crystal & space group & system & functional & remark & result \\
\hline
La2YRh & Pnma & - & ML-r²SCAN & - & Drude plasma frequency 1.82 eV \\
a-Si$_{0.74}$Al$_{0.2}$Mg$_{0.06}$O$_{1.84}$ & - & - & ML-r²SCAN & a learned potential made the glass & estimated electronic band gap taking tail states into account 4.80 eV \\
a-Se$_{0.94}$As$_{0.04}$Si$_{0.02}$ & - & - & an ML model of a learned potential & - & mass density (ρ) 4.01 g/cm3 \\
CaBa$_{2}$FeH$_{8}$ & P$\bar{3}$m1, No. 164 & - & ML-HSE & - & estimated bandgap 2.88 eV \\
MgCdSe$_{2}$ & I4$_{1}$/amd, No. 141 & - & ML-r²SCAN & without LO-TO splitting & maximum zone-center phonon frequency (no LO-TO splitting) 210 1/cm \\
GaSb with an amorphous LuNO$_{4}$ overlayer & - & - & ML-r2SCAN with hybrid band edges & a learned potential made the glass; this method failed a lab check & conduction band offset (LuNO$_{4}$ minus GaSb) 1.89 eV \\
a-Se$_{0.5}$Zr$_{0.42}$As$_{0.08}$ & - & - & ML-r²SCAN & a learned potential made the glass & static dielectric constant ε$_{0}$ 21.0 \\
Na$_{4}$CdO$_{3}$ & P$\bar{1}$, No. 2 & - & ML-r2SCAN+rVV10 & - & effective mass of holes 7.1 mₑ \\
Eu$_{3}$SbO$_{7}$ & Cmcm, No. 63 & - & ML-r²SCAN & - & effective mass of holes 3.8 mₑ \\
ZnHfN2 & Pna21 & - & ML-r²SCAN & - & static dielectric constant ε$_{0}$ 12.5 \\
Ni$_{3}$PdS$_{4}$ & P4$_{2}$/mmc, No. 131 & (111) surface & ML-RPBE & - & ΔE$_{ads}$(CO) at the RPBE level -1.14 eV \\
Rb$_{2}$Cu$_{2}$ZrS$_{4}$ & P4$_{2}$/mcm, No. 132 & - & ML-r²SCAN & - & r2SCAN electronic dielectric constant 4.72 \\
AgCr$_{2}$(PO$_{4}$)$_{2}$ & P2$_{1}$/c, No. 14 & - & ML-r²SCAN & - & shear elastic modulus 48.1 GPa \\
Nb(110) bonded to CaSnO$_{3}$(001) & - & - & ML-r2SCAN+rVV10 with HSE06 band edges & - & n-SBH 0.11 eV \\
amorphous Hf59Si41 oxide & - & - & ML-r²SCAN & a learned potential made the glass & static dielectric constant ε$_{0}$ 10.9 \\
Ti35In4Sn8N25 & P-3m1 & - & ML-GGA-PBEsol & - & estimated bandgap 0.00 eV \\
Fe$_{5}$BaNi$_{4}$ & Pmmm, No. 47 & - & ML-r²SCAN & - & shear elastic modulus 41.1 GPa \\
Si(111)–TiAl$_{3}$ interface, with Pt segregation & - & - & ML-r²SCAN & - & interfacial energy 0.36 J m-2 \\
spinel zinc thioaluminate & - & Zn-site Cr & ML-r2SCAN with HSE06 band edges & further charges may be stable & (0/−1) level relative to the valence band maximum 2.69 eV \\
Zn$_{0.375}$Cd$_{0.625}$Se/In$_{0.75}$Ga$_{0.25}$As heterojunction (substrate: GaSb(001)) & - & - & ML-HSE06 with spin–orbit coupling & this method failed a lab check & conduction band discontinuity ΔE$_{c}$ (positive if higher in In$_{0.75}$Ga$_{0.25}$As) -0.44 eV \\
MnPb$_{2}$O$_{5}$ & Pbam, No. 55 & - & ML-r2SCAN, quasi-harmonic to first order & - & r2SCAN-calculated average linear thermal expansivity at T = 300 K 9.6 10⁻⁶/K \\
P63/mmc Nb2GaC(0001) on P42/mnm SnO2(110) & - & - & ML-r2SCAN+rVV10 & this method failed a lab check & work of separation 3.39 J m-2 \\
Ag2AlGaTe4 & I-4 & neutral Te vacancy, Te-rich & ML-r2SCAN+rVV10 & - & formation enthalpy 2.52 eV \\
Ti$_{15}$NbN$_{16}$ & Im$\bar{3}$m, No. 229 & - & ML-r²SCAN & - & formation enthalpy -1.89 eV per atom \\